Estimates from a network trained on simulations for known or invented materials.

Formula & Method & Remark & Effective workfunction Φ_eff [eV] \\
\hline
interface between La₃Pt and a-SiO₂ & ML-DFT (r2SCAN) & a learned potential made the glass; this method failed a lab check & 3.1 \\
interface between PdTi and a-SiO₂ & ML-DFT (r2SCAN) & a learned potential made the glass; this method failed a lab check & 4.1 \\
W3Sr on amorphous Al2O3 & ML-DFT (r2SCAN) & a learned potential made the glass; this method failed a lab check & 3.3 \\
interface between crystalline Ir₃Tc and a-Al₂O₃, with 7 interfacial O atoms per nm² & ML-DFT (r2SCAN) & a learned potential made the glass; this method failed a lab check & 6.3 \\
Ru3Hf on amorphous HfSiO4 & ML-DFT (r2SCAN) & a learned potential made the glass; this method failed a lab check & 4.4 \\
interface between crystalline Au₃W and a-Al₂O₃ & ML-DFT (r2SCAN) & a learned potential made the glass; this method failed a lab check & 4.9 \\
AuTi on amorphous HfO2 with 2 O/nm² between them & ML-DFT (r2SCAN) & a learned potential made the glass; this method failed a lab check & 3.9 \\
largely disordered ReY on amorphous HfO2 with 7 O/nm² between them & ML-DFT (r2SCAN) & a learned potential made the glass; this method failed a lab check & 3.4 \\
interface between crystalline TaWN₂ and a-Al₂O₃ & ML-DFT (r2SCAN) & a learned potential made the glass; this method failed a lab check & 4.8 \\
interface between AuCo and a-SiO₂ & ML-DFT (r2SCAN) & a learned potential made the glass; this method failed a lab check & 4.6 \\
interface between crystalline Hf₃Nb and a-Al₂O₃ & ML-DFT (r2SCAN) & a learned potential made the glass; this method failed a lab check & 3.7 \\
interface between crystalline CuNb and a-ZrO₂, with 2 interfacial O atoms per nm² & ML-DFT (r2SCAN) & a learned potential made the glass; this method failed a lab check & 3.9 \\
interface between crystalline V₃RuC₄ and a-HfO₂, with 4.5 interfacial O atoms per nm² & ML-DFT (r2SCAN) & a learned potential made the glass; this method failed a lab check & 4.2 \\
interface between LuOs and a-HfO₂, with 2 interfacial O atoms per nm² & ML-DFT (r2SCAN) & a learned potential made the glass; this method failed a lab check & 3.5 \\
interface between HfRe and a-HfO₂, with 4.5 interfacial O atoms per nm² & ML-DFT (r2SCAN) & a learned potential made the glass; this method failed a lab check & 3.7 \\
interface between W₃Zr and a-HfO₂, with 4.5 interfacial O atoms per nm² & ML-DFT (r2SCAN) & a learned potential made the glass; this method failed a lab check & 3.9 \\